{"formula": "Hf4FePt3", "sg": "I4/mmm, no. 139", "case": "neutral Va_Fe, iron-rich environment", "xc": "ML-r²SCAN", "defect formation energy [eV]": 0.6}
{"formula": "Sc2Sn2O7", "sg": "C2/m, no. 12", "case": "neutral Va_O, oxygen-rich environment", "xc": "ML-r²SCAN", "defect formation energy [eV]": 3.1}
{"formula": "ZrOsAs", "sg": "F-43m", "case": "neutral Zr vacancy, Zr-rich", "xc": "ML-r²SCAN", "defect formation energy [eV]": 1.9}
{"formula": "C13H8CuN7S", "sg": "P2_1/m, no. 11", "case": "neutral Va_N, nitrogen-rich environment", "xc": "ML-r²SCAN", "defect formation energy [eV]": 1.3}